## Fe₂OS (I4̄2d), sulfur self-interstitial (Sᵢ)
ML-r2SCAN with HSE06 band edges results
remark: further charges may be stable
(+/0) donor level above the valence band: 0.56 eV

## ML Sb₂Te₃/Ga(010)
ML-r2SCAN+rVV10 with HSE06 band edges results
remark: this method failed a lab check
ΦBn: -0.22 eV

## glassy Ge₃Sb₄Te₉₃
ML-r2SCAN with HSE06's shift results
remark: a learned potential made the glass; this method failed a lab check
predicted optical band gap (Tauc): 0.46 eV

## LaMg₂N₅Ru (P4₂/mmc)
ML-HSE results
predicted band gap: 0.00 eV

## glassy (SiO₂)₀.₆₂₁(Sc₂O₃)₀.₂₀₇(Y₂O₃)₀.₁₇₂
ML-HSE results
remark: a learned potential made the glass
predicted E_gap (incl. tail states): 5.64 eV

## As₁₁B₆K₄ (F23), temperature: 300
ML-r²SCAN results
κL (avg., isotopically pure, 300 K, r2SCAN-BTE): 0.36 W/m-K

## ML MoS₂/Ti₂CCl₂
ML-r2SCAN+rVV10 results
work of adhesion W_adh for rigid separation: 0.30 J/m^2

## glassy Bi₅₅Pb₁₈Se₂₇
ML-r2SCAN with HSE06's shift results
remark: a learned potential made the glass; this method failed a lab check
predicted optical band gap (Tauc): 0.75 eV

## Zr8Ti7Ga14Si3Pt (I4/mmm)
ML-r²SCAN results
bulk modulus B0: 132 GPa

## SrCaZn (Pnma)
ML-r²SCAN results
plasma frequency: 2.79 eV

## glassy Ge₃₉As₁₄Se₄₇
ML-r2SCAN+rVV10 results
remark: a learned potential made the glass
energy of formation: -0.10 eV/atom

## CuHf₂O₁₆Ta₂Zr₃(21̄1) surface (P1)
ML-r²SCAN results
surface energy γ: 1.23 J/m^2